Surrogate-model predictions

1. K(110)/LaAlO3(10−14): estimated r2SCAN+rVV10 (remark: this method failed a lab check: a work of adhesion's change between two substrates) work of separation W_sep 0.58 J m⁻²
2. SrTl(110) [Pm-3m] on PtSn2(110) [Fm-3m]: estimated r2SCAN+rVV10 work of separation W_sep 1.47 J m⁻²
3. Cu3TaTe4(110) [P-43m] on RbGeI3(110) [Pm-3m]: estimated r2SCAN+rVV10 work of separation W_sep 0.57 J m⁻²
4. Rh(110) [Fm-3m] on Ba2SnO4(001) [I4/mmm]: estimated r2SCAN+rVV10 (remark: this method failed a lab check: work of separation) work of separation W_sep 1.02 J m⁻²
5. WO3(001) [P4/nmm] on BaSnF6(10-10) [R-3]: estimated r2SCAN+rVV10 work of separation W_sep 0.33 J m⁻²
6. SrZn2P2(10-11) [P-3m1] on KMgF3(100) [Pm-3m]: estimated r2SCAN+rVV10 work of separation W_sep 0.69 J m⁻²
7. Dy(10-10) [P6_3/mmc] on Zr3GeO8(001) [I-42m]: estimated r2SCAN+rVV10 (remark: this method failed a lab check: work of separation) work of separation W_sep 3.16 J m⁻²
8. P42/mnm CrO2(101) on P6/mmm ZrB2(11-20): estimated r2SCAN+rVV10 work of separation W_sep 3.23 J m⁻²
9. HfSe3(10-1) [P2_1/m] on NaAlF4(010) [Cmcm]: estimated r2SCAN+rVV10 work of separation W_sep 0.28 J m⁻²
10. Cu3Sn(100) [Pmmn] on MgI2(0001) [P-3m1]: estimated r2SCAN+rVV10 (remark: this method failed a lab check: work of separation) work of separation W_sep 0.23 J m⁻²
11. MoO2(010) [P2_1/c] on TiAl3(112) [I4/mmm]: estimated r2SCAN+rVV10 work of separation W_sep 2.77 J m⁻²
12. P3221 SiO2(01-11) on Pn-3m Ag2O(100): estimated r2SCAN+rVV10 work of separation W_sep 1.53 J m⁻²
13. P6/mmm ThNi2(10-10) on P63mc ZnS(10-10): estimated r2SCAN+rVV10 (remark: this method failed a lab check: work of separation) work of separation W_sep 2.04 J m⁻²
14. Sr(111)/MoC(10−10): estimated r2SCAN+rVV10 (remark: this method has passed no lab check, and failed one on pairs that react) work of separation W_sep 2.47 J m⁻²
15. Ti2Se(010) [Pnnm] on InN(10-10) [P6_3mc]: estimated r2SCAN+rVV10 (remark: this method failed a lab check: work of separation) work of separation W_sep 2.93 J m⁻²
16. TbZn(100) [Pm-3m] on Sc2S3(001) [Fddd]: estimated r2SCAN+rVV10 (remark: this method failed a lab check: work of separation) work of separation W_sep 2.09 J m⁻²
17. PtGe(011) [Pnma] on WC(10-10) [P-6m2]: estimated r2SCAN+rVV10 work of separation W_sep 2.33 J m⁻²
18. MoO2(010) [P2_1/c] on InSbS3(001) [Pnma]: estimated r2SCAN+rVV10 (remark: this method failed a lab check: work of separation) work of separation W_sep 0.25 J m⁻²
19. Fm-3m LaSb(100) on I41/amd LuPO4(110): estimated r2SCAN+rVV10 (remark: this method failed a lab check: work of separation) work of separation W_sep 0.48 J m⁻²
20. Pm-3n Mo3Ge(111) on I4/mmm In(101): estimated r2SCAN+rVV10 work of separation W_sep 2.91 J m⁻²
21. TiN(100) [Fm-3m] on Cs2O(0001) [R-3m]: estimated r2SCAN+rVV10 (remark: this method failed a lab check: work of separation) work of separation W_sep 0.35 J m⁻²
22. P63/mmc Tb(10-11) on Im-3m Mo(110): estimated r2SCAN+rVV10 work of separation W_sep 3.27 J m⁻²
23. BiI3(01-12) [R-3] on NaLuS2(10-14) [R-3m]: estimated r2SCAN+rVV10 work of separation W_sep 0.44 J m⁻²
24. CaTi2O4(001) [Cmcm] on OsAl2(001) [I4/mmm]: estimated r2SCAN+rVV10 (remark: this method failed a lab check: work of separation) work of separation W_sep 2.1 J m⁻²